Estimated by a model fitted to DFT

Within surrogate r2SCAN, Si_int, q = -2 in ZrO2 [P21/c] (monoclinic) is found to have a migration barrier of 2.04 eV.